These calculated values have been blurred a little, so none is exact

The 1NN complex of a single Si atom replacing In with substitutional P on the In site in zinc-blende InP was studied in approximate HSE06, where its Fermi-level-dependent binding energy at the valence band's top equals -1.31 eV.
A nearest-neighbor pair of an extra, interstitial hydrogen atom and substitutional zinc on the copper sublattice in cuprite Cu2O was studied in approximate HSE06, where its 0/-1 level relative to the VBM equals 1.83 eV.